Properties predicted by machine learning for known or invented materials (not calculations).

Task: estimate the ML-r2SCAN+rVV10 result for P4/ncc Sr3SiO5(101) on P42/nmc HfO2(101) (remark: this method failed a lab check).
Answer: work of separation 1.79 J/m²

Task: estimate the ML-r2SCAN+rVV10 result for Pm-3m MgPd(110) on F-43m InP(110) (remark: this method failed a lab check).
Answer: work of separation 1.60 J/m²

Q: What does ML-r2SCAN+rVV10 give for δ-TaNi3(100)/orthorhombic zinc orthostannate (010) [spinel (110)] (remark: this method failed a lab check)?
A: The work of separation is 3.16 J/m².

Q: What does ML-r2SCAN+rVV10 give for orthorhombic Y3TaO7(010)/rhombohedral RbLuS2(10-11), lattice match 2 (remark: this method failed a lab check)?
A: The work of separation is 1.05 J/m².

Q: What does ML-r2SCAN+rVV10 give for monoclinic zirconium tritelluride (10-1)/tetragonal diplatinum silicide (112) (remark: this method failed a lab check)?
A: The work of separation is 1.21 J/m².

Q: What does ML-r2SCAN+rVV10 give for monoclinic yttrium oxyorthogermanate (20-1)/rhombohedral nickel chloride (0001) (remark: this method failed a lab check)?
A: The work of separation is 0.31 J/m².

Task: estimate the ML-r2SCAN+rVV10 result for orthorhombic germanium monosulfide (100)/cubic gallium phosphide (111)B (remark: this method failed a lab check).
Answer: work of separation 0.69 J/m²

Task: estimate the ML-r2SCAN+rVV10 result for Pm-3m LaAlO3(110) on P6422 TaSi2(10-10) (remark: this method failed a lab check).
Answer: work of separation 2.04 J/m²

Q: What does ML-r2SCAN+rVV10 give for tetragonal Cu2CdSiTe4(103)/hexagonal tungsten carbide (10-10) (remark: this method failed a lab check)?
A: The work of separation is 1.41 J/m².

Q: What does ML-r2SCAN+rVV10 give for Pnma Ru2Si(001) on F-43m SiC(110) (remark: this method failed a lab check)?
A: The work of separation is 3.60 J/m².

Q: What does ML-r2SCAN+rVV10 give for cubic zirconium carbide (100)/tantalum nitride (10-10) [P-6m2] (remark: this method failed a lab check)?
A: The work of separation is 1.55 J/m².

Task: estimate the ML-r2SCAN+rVV10 result for P21/c XeF3(10-1) on P-3m1 CaZn2As2(0001) (remark: this method failed a lab check).
Answer: work of separation 1.27 J/m²

Q: What does ML-r2SCAN+rVV10 give for hexagonal terbium(10-11)/cubic gallium phosphide (110) (remark: this method failed a lab check)?
A: The work of separation is 2.57 J/m².

Task: estimate the ML-r2SCAN+rVV10 result for M-GdNbO4(110)/cubic germanium(111) (remark: this method failed a lab check).
Answer: work of separation 0.97 J/m²

Task: estimate the ML-r2SCAN+rVV10 result for cubic AuZn(110)/fcc copper(100), lattice match 3 (remark: this method failed a lab check).
Answer: work of separation 2.92 J/m²

Task: estimate the ML-r2SCAN+rVV10 result for P-3m1 Nd2O2S(0001) on R3m CsGeI3(11-20) (remark: this method failed a lab check).
Answer: work of separation 0.21 J/m²